Compound & Method & Remark & Mean bond length [Å] \\
\hline
melt-quenched amorphous Se-Si-Te (38 at.% Si and 7 at.% Te, balance Se) & ML-r²SCAN+rVV10 & a learned potential made the glass & 2.324 \\
melt-quenched amorphous Ti-doped HfO$_2$ (22 cation % Ti) & ML-r²SCAN+rVV10 & a learned potential made the glass & 2.074 \\
a-Ta-Si-Al (39 at.% Si and 10 at.% Al, balance Ta) & ML-r2SCAN & a learned potential made the glass & 2.823 \\
melt-quenched amorphous aluminum zirconium silicon oxide (Al$_{0.41}$Zr$_{0.37}$Si$_{0.22}$O$_{1.795}$) & ML-r²SCAN+rVV10 & a learned potential made the glass & 1.925 \\
melt-quenched amorphous titanium hafnium aluminum oxide (Ti$_{0.38}$Hf$_{0.33}$Al$_{0.29}$O$_{1.855}$) & ML-r²SCAN+rVV10 & a learned potential made the glass & 1.975 \\
melt-quenched amorphous germanium tin gallium indium oxide (Ge$_{0.44}$Sn$_{0.29}$Ga$_{0.22}$In$_{0.05}$O$_{1.865}$) & ML-r²SCAN+rVV10 & a learned potential made the glass & 1.924 \\
amorphous N49Si51 at 2.775 g/cm³ & ML-r²SCAN+rVV10 & a learned potential made the glass & 1.854 \\
melt-quenched amorphous B-Hf-Zr-O (cation ratio B:Hf:Zr = 80:14:6) & ML-r²SCAN+rVV10 & a learned potential made the glass & 1.619 \\
melt-quenched amorphous Te-Se-As (21 at.% Se and 18 at.% As, balance Te) & ML-r²SCAN+rVV10 & a learned potential made the glass & 2.670 \\
melt-quenched amorphous Ni-B-N (19 at.% B and 5 at.% N, balance Ni) & ML-r2SCAN & a learned potential made the glass & 2.362 \\
melt-quenched amorphous Si-In-Se (25 at.% In and 20 at.% Se, balance Si) & ML-r²SCAN+rVV10 & a learned potential made the glass & 2.525 \\
amorphous Si71H29 at 2.452 g/cm³ & ML-r²SCAN+rVV10 & a learned potential made the glass & 2.288 \\
melt-quenched amorphous phosphorus zirconium titanium oxide (P$_{0.47}$Zr$_{0.38}$Ti$_{0.15}$O$_{2.235}$) & ML-r²SCAN+rVV10 & a learned potential made the glass & 1.881 \\
amorphous Si60Fe40 oxide & ML-r²SCAN+rVV10 & a learned potential made the glass & 1.754 \\
a-Co-Ni-P (14 at.% Ni and 10 at.% P, balance Co) & ML-r2SCAN & a learned potential made the glass & 2.486 \\
amorphous Nb12Te48S40 & ML-r²SCAN+rVV10 & a learned potential made the glass & 2.541 \\